Machine-learning estimates, not calculations

diamond cubic Si in Fd-3m, interstitial Cu next to interstitial vanadium (V, which isn't a vacancy) by ML-estimated HSE06 → complex binding energy for Cu_i^{+} + vanadium_i^{+} → (Cu_i-vanadium_i)^{2+} (isolated defects minus complex) 0.09 eV
ZnGaInO4 in P2/m, No. 10, vacancy–yttrium defect pair (Vac_Zn–Y_Zn), an ordered alloy by ML-predicted HSE06 → complex binding energy for Fermi level in the middle of the gap (isolated defects minus complex) 1.07 eV